{"formula": "SrIBr2", "sg": "C2/m", "xc": "ML-r2SCAN+rVV10 shifted to the HSE06 gap", "onset of direct absorption at 10 per μm [eV]": 3.9}
{"formula": "Y4Cu3Ga", "sg": "R-3m", "xc": "ML-r²SCAN", "resistivity times mean free path along worst axis [×10⁻¹⁶ Ω m²]": 17}
{"formula": "Rb2S2", "sg": "Immm", "xc": "ML-r2SCAN+rVV10 and r2SCAN", "strongest infrared line's intensity [km/mol]": 123}
{"formula": "Tl2PdAg", "sg": "Fm-3m", "xc": "ML-r²SCAN", "remark": "probably metallic, and in good metals electrons carry most of the heat", "minimum lattice thermal conductivity [W/(m K)]": 0.34}